Estimates only: a machine-learned model predicted what each named method would give, and no value below is a calculation or measurement. Some random noise has been added.

ML-r²SCAN minimum segregation energy (interface minus semiconductor interior, at the most favourable site) for one Na atom in an interstitial position at the interface that Ge(001) forms with Sc3Si5 (remark: an idealized interface): -1.4 eV.
This section concerns an extra S atom between lattice sites at the plane of contact between Re (hcp) and Si(111) (remark: an idealized interface), whose segregation energy (negative when the best interface site is more stable than a site inside the semiconductor) in ML-r²SCAN is -1.3 eV.
The ML-r²SCAN data give the best-site segregation energy for the P_Si substitutional defect in the interfacial region of LaSi2/SiGe(001) (remark: an idealized interface) as -1.8 eV.
The short answer is that the ML-r²SCAN energy of segregation (dopant at the optimal interface site minus dopant in the semiconductor) for Zn on a host lattice site at the buried interface of HfGe-covered Si(110) (remark: an idealized interface) is about -2.23 eV.
Turning to an interstitial Al atom where PtSn meets Si(110) (remark: an idealized interface), the ML-r²SCAN interface segregation energy amounts to -2.3 eV.
The interface segregation energy (lowest-energy interface site minus semiconductor bulk site) for an interface between CaSi and Ge(001) containing interstitial Co (remark: an idealized interface), according to ML-r²SCAN, is -1.9 eV.
In this work, the segregation energy (best interface site versus semiconductor bulk, negative values favour pile-up) for an interface between VSi2 and Si(110) containing an interstitial Hf atom (remark: an idealized interface) at the ML-r²SCAN level is -2.7 eV.
